These calculated values have been blurred a little, so none is exact.

In approximate HSE06 hybrid DFT, the transition level below conduction band (+3/0) associated with N at the O position neighboring a H interstitial in cubic yttrium oxide is about 4.1 eV.
The segregation energy (from the interior of Si) for interstitial fluorine at the interface of germanium grown on (001)-oriented silicon (2D concentration of 0.84×10¹⁴ atoms per cm²), according to approximate r2SCAN meta-GGA, is -0.34 eV.
Going by approximate r2SCAN (VASP, relaxed), the segregation energy from the bulk for a substitutional selenium impurity at the amorphous-Ti0.50Si0.50-on-Si contact (sample 23, atomic plane 1, Si site 3, first shell of 3 Ti and 3 Si) should be -2.36 eV.
The predicted hole barrier from the lower sheet into the upper for a vertical PdSe2/TiNBr heterostructure of monolayers (remark: unreliable, as it has next to no gap; this method failed a lab check: barrier for holes), using approximate r2SCAN+rVV10 with HSE06 band edges, is -0.98 eV.
Our approximate HSE06 hybrid DFT estimate of the metastable transition level below conduction band (-1/-2) for Ag on Cd's site next to Na on Cd's site in zinc-blende CdTe (F-43m) is 0.73 eV.
The approximate r2SCAN (VASP, relaxed) prediction for the shift of the electron barrier of a substitutional sulfur impurity at the amorphous-Ti0.50Ge0.50-on-Ge contact (sample 3, atomic plane 1, Ge site 4, first shell of 2 Ti and 3 Ge) is -0.30 eV.
